| crystal | space group | method | highest plasma frequency [eV] |
|---|---|---|---|
| La8Ga2Ca | C2/m | ML-r²SCAN | 2.32 |
| As4La2Pt3Zr | P-4m2 | ML-r²SCAN | 3.49 |
| MgMn2RuAl | P4/mmm | ML-r²SCAN | 3.69 |
| Bi3La4Ni4Sb5 | P-4m2 | ML-r²SCAN+rVV10 | 4.35 |